# Neural-network predictions for materials that may not exist

La4Ni2IrAu (C2/c, no. 15) by ML-r2SCAN -> unscreened intraband plasma energy 3.14 eV